Rough figures, taken from calculations and perturbed at random

monoclinic HfO2, complex of Y replacing a Hf atom and a Li_i interstitial | approximate HSE06 (remark: some electrons of Y_Hf–Li_i(-2) may be the host's own) | 0/-2 thermodynamic level (from VBM): 5.38 eV